Output of a DFT surrogate (not first-principles results).

Crystal, Symmetry, Case, Theory, Remark, Result
ScLa2SbO7, Imma, -, ML-DFT-HSE06, -, predicted energy gap 4.69 eV
a-(Li2O)0.81(P2O5)0.19, -, -, ML-r2SCAN+rVV10, a learned potential made the glass, energy of formation from the elements -2.49 eV/atom
BaOsGe, P4/nmm, -, ML-r2SCAN+rVV10, -, bulk modulus B 33.1 GPa
W4SiC2, Cmcm, (001) face, ML-RPBE, -, H adsorption energy (RPBE) -0.61 eV
interface between Nb3Te4 and GaN(000-1), -, -, ML-DFT-r2SCAN, -, γ_int 1.36 J/m²
β-(In0.125Ga0.875)2O3/β-(Al0.75In0.25)2O3 heterostructure on β-Al1.5Ga0.5O3(001), -, -, an ML model of a dielectric-dependent hybrid with spin–orbit coupling, this method failed a lab check, hole barrier from β-In0.25Ga1.75O3 into β-Al1.5In0.5O3 0.23 eV
potassium vanadium tungsten sulfide KVWS4, Pmma, -, ML-r2SCAN+rVV10, -, bulk modulus B 49.2 GPa
Sm2S3, Fddd, "magnesium-on-samarium substitution, in the growth that favours it most", ML-r2SCAN+rVV10 with HSE06 band edges, further charges may be stable, E_form (E_F at midgap) 0.90 eV
P-4m2 AlInAs2(100) [zincblende (110)] on Pnma AlO2H(100), -, -, ML-r2SCAN+rVV10, this method failed a lab check, ideal work of separation (W_sep) 0.49 J/m²
Fe(110) on top of diamond-structured C(111), -, -, ML-r2SCAN+rVV10, this method failed a lab check, separation work 2.51 J/m²
a-Si0.89Mg0.11O1.494N0.264, -, -, ML-r2SCAN with HSE06's shift, a learned potential made the glass; this method failed a lab check, predicted E_Tauc 6.05 eV
Nb2CS2/single-layer ZrS3, -, -, ML-r2SCAN+rVV10, -, work of adhesion W_adh for rigid separation 0.29 J/m²
BaLa2TeS5, I4/mcm, "(112) surface, from the bulk band edges", ML-DFT-r2SCAN, -, valence band maximum below the vacuum level 4.53 eV
bismuth ruthenium fluoride BiRuF6, R-3, -, ML-DFT-r2SCAN, -, predicted energy gap 0.71 eV
Na2Ba2Y15, R-3m, (0001) surface, ML-DFT-r2SCAN, -, work function φ 2.68 eV
"interface between Pd3P and Si(111), with P segregation", -, -, ML-r2SCAN with HSE06 band edges, this method failed a lab check, Φ_Bn 0.43 eV
LaZr2Fe4Co2Sb3As3, Cmmm, -, ML-DFT-r2SCAN, -, predicted energy gap 0.00 eV
CoPd11Si4, Pm, -, ML-DFT-r2SCAN, -, formation energy per atom -0.52 eV/atom
Fe69Si12B19 metallic glass (at.%), -, -, ML-DFT-r2SCAN, a learned potential made the glass, mass density ρ_m 6.93 g cm⁻³
magnesium beryllium sulfide Mg2BeS3, Cc, -, ML-DFT-r2SCAN, -, ion-clamped dielectric constant (r²SCAN) 4.19
CaSc2S4, Pnma, Zr on Sc's site, ML-DD-RSH-CAM, further charges may be stable, (+/0) CTL above the VBM 2.35 eV
SrCa2Ge3O9, P-1, -, ML-DFT-r2SCAN, -, bulk modulus B 81 GPa
Ta3Mn4Al2Ga4Co, Pm, (101) face, ML-DFT-r2SCAN, -, surface formation energy 1.90 J/m²
interface between PtGa2 and InP(001), -, -, ML-DFT-r2SCAN, -, γ_int 0.76 J/m²
Si, Im-3m, dilute Sn solute, ML-DFT-r2SCAN, -, enthalpy of solution from the pure element 1.36 eV
lead copper oxide PbCuO2, Imma, -, "ML-r2SCAN, quasi-harmonic to first order", -, r2SCAN-calculated average linear thermal expansivity at T = 300 K 10.0 ppm/K
MnSn4Te2PS16, C2/c, "(010) face, from the bulk band edges", ML-DFT-HSE06, -, valence band maximum below the vacuum level 6.31 eV
manganese zinc sulfide MnZn2S3, I-4m2, -, ML-DFT-HSE06, -, predicted energy gap 3.41 eV
NaLa2(CS3)3F, P-6m2, -, ML-DFT-r2SCAN, -, static ε_r 9.4
interface between YAs and 6H-SiC(000-1), -, -, ML-r2SCAN with HSE06 band edges, this method failed a lab check, Φ_Bn 2.50 eV
Fm-3m RbH(110) on C2/m Ga2O3(100), -, -, ML-r2SCAN+rVV10 with HSE06 band edges, -, hole barrier from RbH into Ga2O3 1.63 eV
amorphous HfO2/CaLa interface, -, -, ML-DFT-r2SCAN, a learned potential made the glass; this method failed a lab check, effective metal work function 3.24 eV